Estimates, from a fitted model

For each compound: ML-estimated band gap [electron volts]; ML-estimated highest optical mode frequency [cm⁻¹]
Na$_{2}$SiTeO$_{6}$ = 4.47 899
HgCr$_{0.5}$Y$_{1.5}$S$_{4}$ = 1.56 378
Ge$_{2}$Sb$_{2}$Se$_{3}$O$_{2}$ = 1.36 615
Mo$_{0.56}$W$_{0.44}$S$_{2}$ = 2.00 463
Er0.34Lu0.66VO4 = 3.65 907
VCu(PS3)2 = 1.04 629
NiPr$_{2}$CaO$_{5}$ = 2.44 732
Si$_{0.08}$Te$_{0.2}$Pb$_{0.92}$S$_{0.8}$ = 0.74 281